Approximate values from a learned model for possibly hypothetical materials

formula & space group & functional & static dielectric constant \\
\hline
rhombohedral BaSr$_2$Ge$_9$S$_{12}$ & R3, no. 146 & ML-r2SCANh & 17.3 \\
orthorhombic KAl$_2$TlSiO$_6$ & Immm, no. 71 & ML-r2SCAN & 10.4 \\
rhombohedral SrIn$_2$MnO$_6$ & R$\bar{3}$, no. 148 & ML-r2SCAN & 12.8 \\
orthorhombic MnNd$_2$WO$_8$ & Cmmm, no. 65 & ML-r2SCAN+U and HSE06 & 33.9 \\
rhombohedral NaMg$_4$P$_3$ & R$\bar{3}$m, no. 166 & ML-r2SCAN and PBEsol+U & 16.4 \\
triclinic Sr$_2$Mg$_2$Cd$_2$In$_3$Te$_3$P$_5$ & P$\bar{1}$, no. 2 & ML-r2SCAN & 15.3 \\
rhombohedral Y(HCO$_2$)$_3$ & R3m, no. 160 & ML-r2SCAN & 7.2 \\
monoclinic Cs$_2$BaTe$_2$ & P2/m, no. 10 & ML-r2SCAN and r2SCAN+rVV10 & 8.1 \\
monoclinic Ag$_2$In$_2$Te$_3$Se & C2, no. 5 & ML-r2SCAN and r2SCAN+rVV10 & 12.1 \\
orthorhombic LiLa$_4$AgO$_8$ & Cmmm, no. 65 & ML-r2SCAN & 27.6 \\
monoclinic Rb$_3$Co$_2$PaO$_6$ & C2/m, no. 12 & ML-r2SCAN+U and HSE06 & 13.5 \\
monoclinic Y$_3$CuGeSe$_7$ & Cc, no. 9 & ML-r2SCAN & 16.6 \\
tetragonal Ba$_2$Cu$_2$SeSF$_2$ & P4mm, no. 99 & ML-r2SCAN & 13.3 \\
trigonal Mg$_4$Al$_4$Se$_8$SO & P$\bar{3}$m1, no. 164 & ML-HSE06+D3 & 9.4 \\
CsCeZnSe2S & Cmcm & ML-r2SCAN+rVV10 & 10.5 \\
tetragonal CdZrSb2P4 & I-4 & ML-HSEsol & 21.4 \\
orthorhombic Ga$_2$S$_3$ & Imm2, no. 44 & ML-HSE06 & 8.8 \\
BaSiN2 & Pnnm & ML-r2SCAN+rVV10 & 17.1 \\
triclinic Ta$_{14}$SeS$_{64}$ & P$\bar{1}$, no. 2 & ML-r2SCAN and r2SCAN+rVV10 & 7.9 \\
rhombohedral Li$_4$NF & R$\bar{3}$m, no. 166 & ML-r2SCAN & 10.3 \\
Eu2Bi2S5 & P21 & ML-r2SCAN & 30.3 \\
triclinic Ba$_4$Zn$_9$Ge$_3$S$_{12}$O$_4$ & P$\bar{1}$, no. 2 & ML-r2SCANh & 12.5 \\
monoclinic CdP$_2$O$_6$ & C2/c, no. 15 & ML-r2SCAN & 5.93 \\
triclinic C$_{12}$H$_{10}$BrNO & P$\bar{1}$, no. 2 & ML-r2SCAN & 4.05 \\
rhombohedral Cs$_2$MgP$_2$O$_6$ & R$\bar{3}$m, no. 166 & ML-r2SCAN and r2SCAN+rVV10 & 7.7 \\
CaMg7Cd4Te4O24 & R-3 & ML-r2SCANh & 11.5 \\
rhombohedral Co$_2$Ge$_3$S$_3$ & R$\bar{3}$, no. 148 & ML-r2SCAN and r2SCAN+rVV10 & 21.6 \\
orthorhombic Ba$_5$Ge$_2$Te$_2$ & Cmce, no. 64 & ML-r2SCAN & 19.7 \\
monoclinic Ba$_3$Sr$_3$In$_4$P$_8$ & C2, no. 5 & ML-r2SCAN and r2SCAN+rVV10 & 18.2 \\
cubic CsAlO$_2$ & Fd$\bar{3}$m, no. 227 & ML-r2SCAN+U and HSE06 & 11.3 \\
monoclinic K$_3$NaZn$_8$In$_4$Te$_{16}$ & C2/c, no. 15 & ML-HSEsol & 11.9 \\
monoclinic Bi$_3$CrMo$_2$O$_{12}$ & C2/c, no. 15 & ML-r2SCAN+U and HSE06 & 32.4 \\